Within ML-DFT-r2SCAN, Zr2Ti2Mn22Zn3In4 (Imm2, orthorhombic) is found to have a Fermi-level spin polarization of -2 %.